Estimates for ideal, clean interfaces

ML-estimated r²SCAN+rVV10 run on γ′-Cu3Al (001)/tetragonal FeNi (101) stack finished: work of separation W_sep = 3.81 J m-2
ML-estimated r²SCAN+rVV10 run on hexagonal Co (0001)/cubic NaBr (100) stack (remark: this method failed a lab check: work of separation) finished: work of separation W_sep = 0.46 J m-2
ML-estimated r²SCAN+rVV10 run on tetragonal ZrSiSe (001)/bcc Nb (100) stack finished: work of separation W_sep = 2.12 J m-2
ML-estimated r²SCAN+rVV10 run on cubic Nb3Ge (100)/tetragonal RbAlF4 (001) stack (remark: this method failed a lab check: work of separation) finished: work of separation W_sep = 0.29 J m-2
ML-estimated r²SCAN+rVV10 run on monoclinic MgWO4 (010)/tetragonal TeO2 (101) stack finished: work of separation W_sep = 0.6 J m-2
ML-estimated r²SCAN+rVV10 run on hexagonal TaSi2 (0001)/fcc Ag (110) stack finished: work of separation W_sep = 2.43 J m-2
ML-estimated r²SCAN+rVV10 run on Sc (0001)/anti-CdI2-structured Ta2C (01−12) (remark: this method has passed no lab check, and failed one on pairs that react) finished: work of separation W_sep = 3.62 J m-2
ML-estimated r²SCAN+rVV10 run on orthorhombic Nb3B4 (001)/layered antiperovskite Na4OI2 (001) stack (remark: this method failed a lab check: work of separation) finished: work of separation W_sep = 0.64 J m-2
ML-estimated r²SCAN+rVV10 run on P-62m SrAs(10-10) on C2/m BiS2(10-1) finished: work of separation W_sep = 1.24 J m-2
ML-estimated r²SCAN+rVV10 run on Mo (110)/SnO2-ended cubic perovskite-structured BaSnO3 (001) (remark: this method failed a lab check: a work of adhesion's change between two substrates) finished: work of separation W_sep = 2.49 J m-2
ML-estimated r²SCAN+rVV10 run on cubic LiBr (100)/orthorhombic BaNb2O6 (021) stack finished: work of separation W_sep = 0.48 J m-2
ML-estimated r²SCAN+rVV10 run on P43212 SiO2(001) on Fm-3m Cs2TeBr6(100) finished: work of separation W_sep = 0.89 J m-2
ML-estimated r²SCAN+rVV10 run on Tl (0001)/calcite-structured MgCO3 (10−14) (remark: this method failed a lab check: a work of adhesion's change between two substrates) finished: work of separation W_sep = 0.36 J m-2
ML-estimated r²SCAN+rVV10 run on Pn-3m Ag2O(110) on F-43m CdS(110) finished: work of separation W_sep = 1.09 J m-2
ML-estimated r²SCAN+rVV10 run on Cu3Au (111)/γ-LiAlO2-structured LiAlO2 (100) (remark: this method failed a lab check: a work of adhesion's change between two substrates) finished: work of separation W_sep = 0.56 J m-2
ML-estimated r²SCAN+rVV10 run on fcc Pt (100)/β-TeO3 (01-12) stack (remark: this method failed a lab check: work of separation) finished: work of separation W_sep = 2.38 J m-2
ML-estimated r²SCAN+rVV10 run on α-Ti3AlC2 (0001)/orthorhombic Nb5B6 (010) stack finished: work of separation W_sep = 3.81 J m-2
ML-estimated r²SCAN+rVV10 run on P6/mmm NbAu2(10-10) on Fd-3m TiW(110) [bcc (110)] finished: work of separation W_sep = 4.61 J m-2
ML-estimated r²SCAN+rVV10 run on Re (0001)/α-MoB-structured WB (110) (remark: this method has passed no lab check, and failed one on pairs that react) finished: work of separation W_sep = 4.53 J m-2
ML-estimated r²SCAN+rVV10 run on orthorhombic Y4C5 (100)/orthorhombic PtGe (011) stack finished: work of separation W_sep = 2.27 J m-2
ML-estimated r²SCAN+rVV10 run on L10 NbIr (110)/fluorite-type HgF2 (100) stack (remark: this method failed a lab check: work of separation) finished: work of separation W_sep = 4.01 J m-2
ML-estimated r²SCAN+rVV10 run on tetragonal MnAl (001)/L12 VRh3 (100) stack finished: work of separation W_sep = 4.96 J m-2
ML-estimated r²SCAN+rVV10 run on fcc Co (110)/rhombohedral CdCN2 (01-12) stack (remark: this method failed a lab check: work of separation) finished: work of separation W_sep = 1.23 J m-2
ML-estimated r²SCAN+rVV10 run on rhombohedral KHoS2 (10-14)/orthorhombic CaB2O4 (001) stack finished: work of separation W_sep = 0.49 J m-2